At the ML-r²SCAN+rVV10 level, Sr3P2H4 (C2/m) shows a shear modulus of 23.1 GPa.

At the ML-r2SCAN level, Ga5CuS8 (C2) shows a shear modulus of 32.1 GPa.